{"compound": "trigonal Ba2Rh3", "space_group": "P-3m1", "method": "ML-GGA-PBEsol", "states at Fermi level [per eV per atom]": 1.4}
{"compound": "monoclinic Sc3TiAg3Bi2S11", "space_group": "P21", "method": "ML-r2SCAN meta-GGA", "predicted least direct gap slope with log volume [eV]": 2.1}